According to ML-r2SCAN, Cd3Ga on amorphous HfO2 (remark: a learned potential made the glass) has a W_sep (unrelaxed) of 0.62 J/m2.
According to ML-r2SCAN, the Mo3Ru–ZrO2 interface (remark: a learned potential made the glass) has a W_sep (unrelaxed) of 2.91 J/m2.
At the ML-r2SCAN level, Hf3Ga on amorphous HfO2 with 2 O/nm² between them (remark: a learned potential made the glass) shows a W_sep (unrelaxed) of 3.71 J/m2.
At the ML-r2SCAN level, the crystalline Ag3Ti–HfO2 interface (remark: a learned potential made the glass) shows a W_sep (unrelaxed) of 2.25 J/m2.
According to ML-r2SCAN, the crystalline W3Ta–ZrO2 interface (remark: a learned potential made the glass) has a W_sep (unrelaxed) of 3.49 J/m2.
According to ML-r2SCAN, the ScTi–Al2O3 interface, interfacial oxygen 2 nm⁻² (remark: a learned potential made the glass) has a W_sep (unrelaxed) of 4.01 J/m2.
At the ML-r2SCAN level, the Al3Zn–HfSiO4 interface (remark: a learned potential made the glass) shows a W_sep (unrelaxed) of 1.18 J/m2.
According to ML-r2SCAN, the largely disordered LaMg–ZrO2 interface, interfacial oxygen 4.5 nm⁻² (remark: a learned potential made the glass) has a W_sep (unrelaxed) of 4.04 J/m2.